Estimated by a model fitted to DFT

When Na(110) on CaSnO3(001) (orthorhombic perovskite structure) is calculated with ML-r²SCAN+rVV10 (remark: this method failed a lab check: a work of adhesion's change between two substrates), the work of interfacial separation per unit area is 1.33 J m⁻².

We ran ML-r²SCAN+rVV10 on the tetragonal SnO2(100)/cubic KBr(100) interface and found that its interface separation energy is 0.44 J m⁻².

When the hexagonal VB2(10-12)/C11b TaNi2(001) interface is calculated with ML-r²SCAN+rVV10, the interface separation energy is 5.27 J m⁻².

When Pm-3m YPt3(111) on P63/mmc TaS2(0001) is calculated with ML-r²SCAN+rVV10, the interface separation energy is 1.99 J m⁻².

We ran ML-r²SCAN+rVV10 on the cubic ZrB12(111)/cubic LaB6(111) interface and found that its interface separation energy is 3.68 J m⁻².

We ran ML-r²SCAN+rVV10 on the hexagonal Mg(10-10)/cubic TbHg(111) interface and found that its interface separation energy is 1.7 J m⁻².

We ran ML-r²SCAN+rVV10 on the cubic Ir(111)/cubic HoTl(111) interface and found that its interface separation energy is 3.73 J m⁻².

We ran ML-r²SCAN+rVV10 on the palmierite-type Ba3P2O8(0001)/rhombohedral AlF3(0001) interface and found that its interface separation energy is 0.31 J m⁻².

When the cubic Laves phase YPt2(110)/pyrite CoS2(100) interface is calculated with ML-r²SCAN+rVV10, the interface separation energy is 2.27 J m⁻².

When the cubic Co2MnGa(110)/cubic PbTe(110) interface is calculated with ML-r²SCAN+rVV10 (remark: this method failed a lab check: work of separation), the interface separation energy is 1.37 J m⁻².

We ran ML-r²SCAN+rVV10 on the cubic NbC(100)/cubic Mg2Sn(111) interface (remark: this method failed a lab check: work of separation) and found that its interface separation energy is 0.99 J m⁻².

We ran ML-r²SCAN+rVV10 on the trigonal Ta2C(0001)/hexagonal ScTe(10-10) interface and found that its interface separation energy is 1.56 J m⁻².

We ran ML-r²SCAN+rVV10 on Pm-3m FeCo(110) on P63/mmc Ti(10-11) and found that its interface separation energy is 5.08 J m⁻².

When the cementite-type Cr3C(001)/orthorhombic YGe(001) interface is calculated with ML-r²SCAN+rVV10, the interface separation energy is 3.35 J m⁻².

When Fd-3m La2Zr2O7(110) on P21/m HfSe3(001) is calculated with ML-r²SCAN+rVV10, the interface separation energy is 0.31 J m⁻².

We ran ML-r²SCAN+rVV10 on the orthorhombic Sr2PdO3(001)/cubic GaAs(111)A interface and found that its interface separation energy is 0.98 J m⁻².